Values estimated by a neural network for known or invented materials

## Ca3C2Bi2 [Cmmm], neutral Bi vacancy
ML-r²SCAN+rVV10 results
net magnetic moment of the vacancy supercell relative to the pristine supercell: 0.001 μB

## Br4 Cl8 Mn1 Tl6 W1 [P4/mnc, tetragonal]
ML-r²SCAN+U+rVV10 shifted to the HSE06 gap results
Abbe number (ν_d): 13.8

## Ni1 P2 Ru1 Sr1 [I-4m2, tetragonal]
ML-DFT-r2SCAN results
atomic volume: 17.7 Å³ per atom

## Hf4MoMn3 [P4/mmm]
ML-DFT-r2SCAN results
elastic stiffness C33: 155 GPa

## Cs2LiGdI6 [Cm]
ML-r²SCAN+U shifted to the HSE06 gap results
index of refraction at 589 nm: 1.89

## La1 Pd1 Se1 [P63mc, hexagonal]
ML-r²SCAN+rVV10 results
remark: probably metallic, and in good metals electrons carry most of the heat
theoretical minimum κ_L: 0.524 W/m-K

## CoCa3 [P4/mmm]
ML-DFT-r2SCAN results
formation energy per atom including spin-orbit coupling: 0.10 eV atom⁻¹

## Mg2 O3 Sr1 [C2/m, monoclinic]
ML-r²SCAN shifted to the HSE06 gap results
η_max of an ideal 0.5 μm thick solar cell (direct transitions only): 0.0 %